Machine-learning estimates for known or invented materials

ML-HSE06 on a learned potential's paths predicts that Mg diffusing interstitially in monoclinic MgSiO3 (P21/c) (ion charge: 2, path: the easiest) has a migration barrier of 1.35 eV.

ML-r²SCAN+rVV10 on a learned potential's paths predicts that migration of the B vacancy in monoclinic AlB15Se16 (Cm) (ion charge: 3, path: the easiest) has a migration barrier of 1.75 eV.

ML-HSE06 on a learned potential's paths predicts that Ba diffusing interstitially in cubic Ba2As2O7 (Fd-3m) (ion charge: 2, path: the easiest) has a migration barrier of 0.86 eV.

ML-r²SCAN on a learned potential's paths gives Zn diffusing interstitially in hexagonal Zn2Os (P63/mmc) (path: the easiest) a migration barrier of 0.36 eV.

ML-r²SCAN on a learned potential's paths predicts that migration of the O vacancy in tetragonal TiHf3Ba4O12 (I4mm) (ion charge: -2, path: the easiest) has a migration barrier of 0.80 eV.

ML-r²SCAN on a learned potential's paths gives migration of the Nb vacancy in bcc Nb (path: the easiest) a migration barrier of 0.49 eV.

ML-r²SCAN on a learned potential's paths gives migration of the C vacancy in tetragonal Nb8C (I4/mmm) (path: the easiest) a migration barrier of 2.52 eV.

ML-HSE06 on a learned potential's paths predicts that O diffusing interstitially in tetragonal CaO2 (P42/mnm) (ion charge: 2, path: the easiest) has a migration barrier of 0.92 eV.

ML-r²SCAN on a learned potential's paths predicts that Hf migration by the vacancy mechanism in Hf6Sn5 (C2/c) (path: the easiest) has a migration barrier of 1.87 eV.

ML-r²SCAN+rVV10 on a learned potential's paths predicts that B migration by the vacancy mechanism in B4Sb3As (P-43m) (charge: 3, path: the easiest) has a migration barrier of 2.73 eV.

ML-r²SCAN+rVV10 on a learned potential's paths predicts that Bi migration by the vacancy mechanism in BiP (F-43m) (charge: 3, path: the easiest) has a migration barrier of 0.81 eV.

ML-r²SCAN on a learned potential's paths gives Ta diffusing interstitially in orthorhombic W3Nb4Ta (Pmna) (path: the easiest) a migration barrier of 0.41 eV.

ML-r²SCAN on a learned potential's paths predicts that Te migration by the vacancy mechanism in PdGeTe4 (P-3m1) (path: the easiest) has a migration barrier of 0.78 eV.

ML-r²SCAN on a learned potential's paths gives C migration by the vacancy mechanism in YC (Fm-3m) (path: the easiest) a migration barrier of 1.59 eV.

ML-r²SCAN on a learned potential's paths predicts that migration of the Mg vacancy in rhombohedral MgGeN2 (R-3m) (ion charge: 2, path: the easiest) has a migration barrier of 1.56 eV.

ML-HSE06 on a learned potential's paths gives Sc diffusing interstitially in monoclinic ScZnCuTe3 (C2/m) (ion charge: 2, path: the easiest) a migration barrier of 1.18 eV.